ML estimates for possibly hypothetical materials (not first-principles results)

[ML-r²SCAN+rVV10 with HSE06 band edges] rhombohedral KErS2 (10-14)/cubic BaSnO3 (110) interface (remark: 4f levels left out): VBO (KErS2 − BaSnO3) = 2.37 eV
[ML-r2SCAN] Cr8GaN16TiW3 (P-3m1, no. 164): bulk modulus K = 265 GPa
[ML-r²SCAN+rVV10 with HSE06 band edges] monolayer SnS on Zn(10-10) (remark: this method failed a lab check): Schottky barrier to the conduction band = 0.94 eV
[ML-r²SCAN with hybrid band edges] Al0.7Hf0.3O1.65/Si interface (remark: a learned potential made the glass; this method failed a lab check): conduction-edge offset (Al0.7Hf0.3O1.65 minus Si) = 1.61 eV
[ML-r2SCAN] MgAg contact on InAlP2 (110): γ_int = 0.35 J/m^2
[ML-r2SCAN] W2Tc5Ge2 (Cm): bulk modulus K = 275 GPa
[ML-r2SCAN] Au3RhY3Zn2 (P-3m1, no. 164), (10-13) surface: surface energy γ = 1.14 J/m^2
[ML-r²SCAN+rVV10] bilayer AgC2S2O6F6 (remark: this method failed a lab check): work of adhesion (Wad) = 0.157 J/m^2
[ML-HSE06] amorphous La37Si27Ta27Ti9 oxide (remark: a learned potential made the glass): predicted band gap Eg including band-tail states = 4.94 eV
[ML-r²SCAN+U] BiCeCr2O12ScTa (P-31c, no. 163), (10-12) surface: ionisation energy = 5.99 eV
[ML-PBEsol] LaO4Pd2 (I41/a, no. 88): resistivity ρ at 300 K = 54 uOhm cm
[ML-r²SCAN+rVV10] CoCuInS5Sn (Imma, no. 74) (remark: without LO-TO splitting): highest phonon wavenumber at q = 0 (without LO–TO splitting) = 359 cm^-1
[ML-r²SCANh] dicalcium nitride hydride (R-3m, no. 166): clamped-ion dielectric permittivity ε(∞) = 4.64
[ML-r²SCAN+rVV10 with HSE06 band edges] In (101)/KCl (001): Schottky barrier to the conduction band = 2.68 eV
[ML-r²SCAN+rVV10 with HSE06 band edges] Ir (001)/PbF2 (110): Schottky barrier to the conduction band = 2.92 eV
[ML-r²SCAN+rVV10] melt-quenched amorphous 32.5Ta2O5–43.7TiO2–23.8HfO2 (mol%) (remark: a learned potential made the glass): Young modulus = 106 GPa
[ML-r²SCAN+rVV10 with HSE06 band edges] Fm-3m Ar(110) on I4/mmm Bi2O2Se(103): VBO (Ar − Bi2O2Se) = -5.47 eV
[ML-r2SCAN] Cu5Ge7Mg6 (C2/m, no. 12): predicted energy gap = 0.00 eV
[ML-r2SCAN] a-Co70P15Si15 (remark: a learned potential made the glass): mass per unit volume = 7.63 g/cc
[ML-r2SCAN] a-SiO2/a-HfO2 heterostructure with a ternary oxide interlayer of 75 cation% Ho and 25 cation% Ti (remark: a learned potential made the glass; this method failed a lab check; the HfO2 is largely crystalline): threshold voltage shift ΔVth = -0.246 V
[ML-r2SCAN] Cu2MgS2Se2Si (Pmn21, no. 31): effective mass of electrons = 0.241 m_e
[ML-r2SCAN] AcO3V (Pnma, no. 62), neutral vacant O site, in the oxygen-rich limit: formation enthalpy = 6.09 eV
[ML-HSE06] melt-quenched amorphous Ti0.54Si0.46O1.381N0.413 (remark: a learned potential made the glass): predicted band gap Eg including band-tail states = 3.06 eV
[ML-r²SCAN+rVV10] C8H13F2Br3O3S (P21): valence-band hole effective mass = 10.4 m_e
[ML-r2SCAN] GeTiY (P4/nmm, no. 129), neutral vacant Ti site, in the titanium-rich limit: formation enthalpy = 2.29 eV
[ML-r2SCAN] BaGeSn2 (P4/mmm, no. 123): formation enthalpy = -0.33 eV atom⁻¹
[ML-r²SCAN+rVV10] Sn(100) on CeO2(111) (fluorite structure) (remark: this method failed a lab check): separation work = 0.82 J/m^2
[ML-r²SCAN+rVV10 with HSE06 band edges] Sr (001)/LaScO3 (001): Schottky barrier to the conduction band = 1.31 eV
[ML-r2SCAN] melt-quenched amorphous 63.9SiO2–27.9Nb2O5–8.2Al2O3 (mol%) (remark: a learned potential made the glass): static relative permittivity = 8.3
[ML-HSE06+SOC] In0.375Al0.4375Ga0.1875As–InxGa1−xAs (x = 0.875) heterointerface, pseudomorphic on GaSb(110) (remark: this method failed a lab check): CBO (In0.875Ga0.125As − In0.375Al0.4375Ga0.1875As) = -0.36 eV
[ML-r²SCAN+rVV10] melt-quenched amorphous 82.4SiO2–17.6Al2O3 (mol%) (remark: a learned potential made the glass): mass per unit volume = 2.36 g/cc
[ML-r²SCAN+rVV10] Rh (001)/Ta2C (01−11) (remark: this method failed a lab check): separation work = 5.19 J/m^2